Properties predicted by machine learning for possibly hypothetical materials (not first-principles results)

We ran ML-r2SCAN+rVV10 on a dilute Sr solute in Sb (space group No. 166) and found that its E_sol relative to the pure solute element is -1.16 eV.
We ran ML-r2SCAN on Cu3Fe2Mg3O12 (space group No. 5) (remark: without LO-TO splitting) and found that its highest Γ-point phonon frequency is 672 cm^-1.
When Pd3Sb2Sn (space group No. 160) is calculated with ML-PBEsol, the estimated energy gap is 0.00 eV.
We ran ML-r2SCAN on AcKN4Ti2 (space group No. 97) and found that its effective mass of electrons is 0.57 m_0.
We ran ML-r2SCAN on a-Pd–Si–C–H (7 at.% Pd, 16 at.% Si, 22 at.% C and 55 at.% H, ρ = 2.384 g/cm³) (remark: a learned potential made the glass) and found that its dielectric constant κ (static) is 8.3.
We ran ML-r2SCAN with HSE06's shift on a-Ge–Sb–Te (21 at.% Ge, 42 at.% Sb and 37 at.% Te) (remark: a learned potential made the glass; this method failed a lab check) and found that its estimated E_g (Tauc) is 0.32 eV.
When Au5Sn on top of O-terminated diamond(110) is calculated with ML-r2SCAN with HSE06 band edges (remark: this method failed a lab check), the n-type SBH is 3.00 eV.
When P42/mnm MnF2(100) on R3m CsGeI3(11-20) is calculated with ML-r2SCAN+rVV10 with HSE06 band edges, the valence band discontinuity ΔE_v (positive if higher in MnF2) is -1.85 eV.